Estimated by a model fitted to DFT

## SiO2 (space group P3221), Bi migration by the interstitial mechanism, α-quartz, charge 0
ML-estimated HSE06 results
migration barrier: 0.52 eV

## zinc-blende GaSb, Co interstitial migration, 1+ charge state
surrogate HSE06 results
migration barrier: 0.5 eV

## tetragonal ZrO<sub>2</sub>, Co interstitial migration, 2+ charge state
ML-predicted HSE06 results
migration barrier: 2.37 eV

## SiC (space group F-43m), Ni migration by the interstitial mechanism, 3C, charge +2
ML-predicted r2SCAN results
migration barrier: 2.77 eV

## θ-Al<sub>2</sub>O<sub>3</sub>, I interstitial migration, 1+ charge state
ML-estimated HSE06 results
migration barrier: 0.42 eV

## SiGe (space group F-43m), Ni migration by the interstitial mechanism, ordered zinc-blende, charge 0
ML-estimated r2SCAN results
migration barrier: 0.57 eV

## Ga2O3 (space group C2/m), Mn migration by the interstitial mechanism, β-phase, charge +1
ML-predicted r2SCAN results
migration barrier: 0.29 eV

## garnet Y<sub>3</sub>Al<sub>5</sub>O<sub>12</sub>, Pd interstitial migration, 2+ charge state
ML-estimated r2SCAN results
migration barrier: 0.95 eV

## wurtzite GaN, Co interstitial migration, neutral charge state
ML-estimated r2SCAN results
migration barrier: 0.65 eV

## Cu2O (space group Pn-3m), Ga migration by the interstitial mechanism, cuprite, charge +1
ML-estimated r2SCAN results
migration barrier: 0.47 eV

## orthorhombic YF<sub>3</sub>, vacancy-assisted diffusion of substitutional I on F sites, 1- charge state
estimated r2SCAN results
migration barrier: 2.41 eV

## wurtzite ZnO, vacancy-assisted diffusion of substitutional Zr on Zn sites, neutral charge state
ML-estimated r2SCAN results
migration barrier: 1.62 eV

## BN (space group F-43m), Au migration by the interstitial mechanism, zinc-blende, charge +1
ML-predicted HSE06 results
migration barrier: 1.68 eV

## bulk 2H-WS<sub>2</sub>, vanadium interstitial migration, 3+ charge state
ML-HSE06 results
migration barrier: 1.22 eV

## fcc Al, O interstitial migration
ML-r2SCAN results
migration barrier: 0.74 eV

## hcp Co, N interstitial migration
estimated r2SCAN results
migration barrier: 1.12 eV

## hexagonal La<sub>2</sub>O<sub>3</sub>, vacancy-assisted diffusion of substitutional As on O sites, 1- charge state
ML-predicted r2SCAN results
migration barrier: 2.06 eV

## Ir (space group Fm-3m), Pd migration by the vacancy mechanism, fcc, on Ir's site, paired with a vacancy of Ir
ML-r2SCAN results
migration barrier: 2.48 eV

## HfO2 (space group Pca21), Ag migration by the interstitial mechanism, polar orthorhombic, charge +2
ML-estimated r2SCAN results
migration barrier: 1.71 eV

## α-quartz GeO<sub>2</sub>, C interstitial migration, neutral charge state
ML-predicted HSE06 results
migration barrier: 2.13 eV

## zinc-blende ZnSe, vacancy-assisted diffusion of substitutional Mo on Zn sites, neutral charge state
ML-HSE06 results
migration barrier: 1.83 eV

## zinc-blende CdTe, S interstitial migration, neutral charge state
estimated HSE06 results
migration barrier: 0.66 eV